{"compound": "RbF·2H2O", "space_group": "Pmc2_1, orthorhombic", "method": "ML-r2SCAN+rVV10", "hole effective mass [m0]": 10.3}
{"compound": "yttrium titanium tin oxide Y2TiSnO8", "space_group": "P6_3mc, hexagonal", "method": "ML-r2SCAN+rVV10", "hole effective mass [m0]": 3.15}
{"compound": "ordered Cs1.5K0.5Mg0.5Cd0.5Ge", "space_group": "P2_12_12, orthorhombic", "method": "ML-DFT-r2SCAN", "hole effective mass [m0]": 1.85}
{"compound": "RuCuGaCaF10", "space_group": "P-1, triclinic", "method": "ML-DFT-r2SCAN", "hole effective mass [m0]": 19.8}
{"compound": "AlZn4GaFe6O16", "space_group": "Pc", "method": "ML-r2SCAN+U", "hole effective mass [m0]": 3.6}
{"compound": "LuB3O6", "space_group": "Pca2_1, orthorhombic", "method": "ML-DFT-r2SCAN", "hole effective mass [m0]": 5.5}
{"compound": "Sr3Ti2O8", "space_group": "R-3m", "method": "ML-r2SCAN+U", "hole effective mass [m0]": 2.88}
{"compound": "RuSeS", "space_group": "R3m", "method": "ML-r2SCAN+rVV10", "hole effective mass [m0]": 1.21}
{"compound": "KFr3Te2O8", "space_group": "Pm, monoclinic", "method": "ML-r2SCAN+U", "hole effective mass [m0]": 12.6}
{"compound": "radium platinum chloride RaPtCl6", "space_group": "Cm, monoclinic", "method": "ML-r2SCAN+rVV10", "hole effective mass [m0]": 3.3}
{"compound": "Cs3TiCuBCl6F6", "space_group": "P-1", "method": "ML-DFT-r2SCAN", "hole effective mass [m0]": 14.3}
{"compound": "barium tin oxide BaSn2O5", "space_group": "Cmmm, orthorhombic", "method": "ML-DFT-r2SCAN", "hole effective mass [m0]": 2.33}